Learned estimates of DFT results for materials that may not exist

With ML-r2SCAN, we obtain for a VNi3 contact on InP(001) an areal energy density of the interface of 0.3 J m-2.
With ML-r2SCAN, we obtain for a ScPd contact on Si(001) an areal energy density of the interface of 0.2 J m-2.
With ML-r2SCAN, we obtain for an Er contact on ZnO(000-1) an areal energy density of the interface of -7.1 J m-2.
Calculations on a Sc5Si3 contact on In2AsP(001) with ML-r2SCAN yield an areal energy density of the interface of -0.7 J m-2.
With ML-r2SCAN, we obtain for a PdIn contact on diamond(110) an areal energy density of the interface of 4.7 J m-2.
Calculations on an AuAl2 contact on GaSb(110) with ML-r2SCAN yield an areal energy density of the interface of 0.8 J m-2.
Calculations on a LaZn contact on ZnO(10-10) with ML-r2SCAN yield an areal energy density of the interface of -3.1 J m-2.
With ML-r2SCAN, we obtain for a La contact on InAlP2(110) an areal energy density of the interface of -3.2 J m-2.
Calculations on an YTe contact on AlGaN2(0001) with ML-r2SCAN yield an areal energy density of the interface of 0.5 J m-2.
With ML-r2SCAN, we obtain for a ScAs contact on AlGaN2(10-10) an areal energy density of the interface of 1.3 J m-2.
Calculations on a Pd3B contact on InGaP2(001) with ML-r2SCAN yield an areal energy density of the interface of 0.3 J m-2.
Calculations on a Co2Si contact on AlGaN2(10-10) with ML-r2SCAN yield an areal energy density of the interface of 2.4 J m-2.
Calculations on a ZrSi2 contact on InP(110) with ML-r2SCAN yield an areal energy density of the interface of 0.3 J m-2.
With ML-r2SCAN, we obtain for a Rh2Si contact on O-terminated diamond(001) an areal energy density of the interface of -1.1 J m-2.
Calculations on a Zr3In contact on GaAs(001) with ML-r2SCAN yield an areal energy density of the interface of -0.5 J m-2.
With ML-r2SCAN, we obtain for a NbRh3 contact on Ga2AsSb(001) an areal energy density of the interface of 0.5 J m-2.
With ML-r2SCAN, we obtain for a V3Si contact on c-BN(001) an areal energy density of the interface of 3.4 J m-2.
Calculations on a Ca2In contact on AlN(0001) with ML-r2SCAN yield an areal energy density of the interface of 1.3 J m-2.
Calculations on an YRh5 contact on AlGaN2(0001) with ML-r2SCAN yield an areal energy density of the interface of 0.4 J m-2.
Calculations on Er3Si5 on CdTe(001) with ML-r2SCAN yield an areal energy density of the interface of 0.0 J m-2.
Calculations on a TiPt8 contact on β-Ga2O3(100) with ML-r2SCAN yield an areal energy density of the interface of 1.3 J m-2.
With ML-r2SCAN, we obtain for a Pd5B2 contact on GaAs(110) an areal energy density of the interface of 0.6 J m-2.
Calculations on a V3Si contact on InAs(110) with ML-r2SCAN yield an areal energy density of the interface of 1.0 J m-2.
With ML-r2SCAN, we obtain for TiCu2Al on O-terminated diamond(110) an areal energy density of the interface of -3.3 J m-2.
With ML-r2SCAN, we obtain for NiGa on ZnS(110) an areal energy density of the interface of 1.1 J m-2.
Calculations on a VSb2 contact on ZnS(001) with ML-r2SCAN yield an areal energy density of the interface of 0.9 J m-2.
Calculations on a Ti2AlN contact on BAs(001) with ML-r2SCAN yield an areal energy density of the interface of -0.4 J m-2.
With ML-r2SCAN, we obtain for a Ta3Sn contact on BeTe(110) an areal energy density of the interface of 1.0 J m-2.
Calculations on NiSb on N-terminated diamond(110) with ML-r2SCAN yield an areal energy density of the interface of 5.1 J m-2.
With ML-r2SCAN, we obtain for SrVO3 on InAs(110) an areal energy density of the interface of 0.2 J m-2.
Calculations on TiRe on AlGaN2(10-10) with ML-r2SCAN yield an areal energy density of the interface of 1.0 J m-2.
With ML-r2SCAN, we obtain for a Re3B contact on AlGaN2(0001) an areal energy density of the interface of 2.8 J m-2.